About these data: all values are estimated by a machine-learned model of the named method and are neither calculated nor measured. Some random noise has been added.

Our ML-DFT-r2SCAN estimate of the segregation energy (minimum dopant energy over interface sites minus its energy within the semiconductor) for C at a site normally held by Si at the Si (001) face beneath a layer of LaB₆ (remark: an idealized interface) is -1.33 eV.
Going by ML-DFT-r2SCAN, the dopant segregation energy for one Be atom in place of a host Ge atom sitting between the MoSi₂ film and the Ge (111) surface (remark: an idealized interface) should be -0.8 eV.
Our ML-DFT-r2SCAN estimate of the dopant segregation energy for substitutional Be on the Si site at an interface site in the Zr₂Cu (relaxed from COD 1524981)/Si (001) stack (remark: an idealized interface) is about -2.6 eV.
The entry for S at a site normally held by Si at the junction of Yb (fcc) and Si (111) (remark: an idealized interface) records the ML-DFT-r2SCAN minimum segregation energy (interface minus semiconductor interior, at the most favourable site) as -1.68 eV.
Within ML-DFT-r2SCAN, the segregation energy (dopant energy at the best interface site minus that inside the semiconductor) for a-Lu₀.₈Nb₀.₂O₁.₇ on Ge (001) with the B_Ge substitutional defect at the interface (remark: an idealized interface; a learned potential made the glass) comes to -1.5 eV.
Our ML-DFT-r2SCAN estimate of the dopant segregation energy (best interface site relative to the semiconductor interior, negative if the interface is preferred) for Se substituting for Si in the interfacial region of Nb (bcc)/SiGe (110) (remark: an idealized interface) is about -2.5 eV.
For substitutional C at the plane of contact between V₅Si₃ and SiGe (001) (remark: an idealized interface), we find the ML-DFT-r2SCAN segregation energy (minimum dopant energy over interface sites minus its energy within the semiconductor) to be -1.74 eV.
Next is the Nb_i defect at the junction of Sb (arsenic type) and Ge (110) (remark: an idealized interface), where ML-DFT-r2SCAN puts the bulk-to-interface segregation energy at -1.78 eV.
Applied to the F_i defect at the RhBi/Si (001) interface (remark: an idealized interface), ML-DFT-r2SCAN gives the segregation energy (final minus initial energy as the dopant leaves the semiconductor interior for the best interface site) as -1.4 eV.
Estimated interfacial segregation energy (energy at the preferred interface site, taking the semiconductor interior as zero) for Al at an interstitial site at an interface site in the NbGe₂ (CrSi2 type)/Si (001) stack (remark: an idealized interface) (ML-DFT-r2SCAN): about -2.1 eV.
According to ML-DFT-r2SCAN, the segregation energy (final minus initial energy as the dopant leaves the semiconductor interior for the best interface site) for an extra vanadium atom between lattice sites where a-Zr₀.₉Y₀.₁O₁.₉₅ meets Si (001) (remark: an idealized interface; a learned potential made the glass) equals -0.1 eV.
[ML-DFT-r2SCAN] The segregation energy (final minus initial energy as the dopant leaves the semiconductor interior for the best interface site) for C at an interstitial site at the interface of Au₂Ga on Ge (001) (remark: an idealized interface) is about -2.1 eV.
At the ML-DFT-r2SCAN level, the segregation energy (minimum dopant energy over interface sites minus its energy within the semiconductor) for a single Mn interstitial at the boundary between Si (111) and a film of ZrGe (remark: an idealized interface) is about -2.5 eV.
With the ML-DFT-r2SCAN functional, the interface segregation energy for an extra Ta atom between lattice sites placed at the LaSn₃-on-Si (110) interface (remark: an idealized interface) works out to -2.5 eV.
With exchange and correlation described by ML-DFT-r2SCAN, the dopant segregation energy (best interface site relative to the semiconductor interior, negative if the interface is preferred) for the O_i defect in the interfacial region of a-Hf₀.₅Zr₀.₅O₁.₄₅N₀.₃₆/Si (001) (remark: an idealized interface; a learned potential made the glass) is -1.8 eV.
The ML-DFT-r2SCAN functional places the bulk-to-interface segregation energy for CoSi on Ge (111) with a substitutional Sn atom at the interface (remark: an idealized interface) at -0.8 eV.
With the ML-DFT-r2SCAN functional, the segregation energy per dopant atom for the N_Si substitutional defect at the interface of SiGe (110) with an overlayer of TaSi₂ (CrSi2 type) (remark: an idealized interface) works out to -2.05 eV.
The ML-DFT-r2SCAN value of the interfacial segregation energy for As occupying one Ge site in the interfacial region of FeGe (FeSi type)/Ge (110) (remark: an idealized interface) is about -1.3 eV.
